Estimated by a model fitted to DFT

## CdP₂ (010) grown on SiO₂ (110) (I4̄2d)
surrogate r2SCAN+rVV10 results
work of separation: 1.17 J/m2

## ZrB₁₂ (110) grown on Nb₃Sn (110)
surrogate r2SCAN+rVV10 results
work of separation: 6.29 J/m2

## LiTl (110) grown on Y₂BiO₂ (001)
surrogate r2SCAN+rVV10 results
work of separation: 1.65 J/m2

## In (101) grown on Y₅Ge₃ (0001)
surrogate r2SCAN+rVV10 results
work of separation: 2.18 J/m2

## Hf₃Al₃C₅ (0001) grown on LaBO₃ (011)
surrogate r2SCAN+rVV10 results
remark: this method failed a lab check: work of separation
work of separation: 1.32 J/m2

## I4/m Ti5Se4(110) on Im-3m Na(110)
surrogate r2SCAN+rVV10 results
work of separation: 0.67 J/m2

## ScNi₂ (100) grown on Nb₃B₂ (110)
surrogate r2SCAN+rVV10 results
work of separation: 4.32 J/m2

## MgAu (100) grown on PtSn₂ (110)
surrogate r2SCAN+rVV10 results
work of separation: 1.76 J/m2

## La (001) bonded to Al-ended Ti₃AlC₂ (0001)
surrogate r2SCAN+rVV10 results
remark: this method has passed no lab check, and failed one on pairs that react
work of separation: 2.22 J/m2

## Ti₂GaC (0001) grown on PbS (111)
surrogate r2SCAN+rVV10 results
remark: this method failed a lab check: work of separation
work of separation: 3.64 J/m2

## YGe (001) grown on Mo (100)
surrogate r2SCAN+rVV10 results
work of separation: 3.29 J/m2

## HfS₃ (001) grown on RbTbS₂ (101̄4)
surrogate r2SCAN+rVV10 results
work of separation: 0.29 J/m2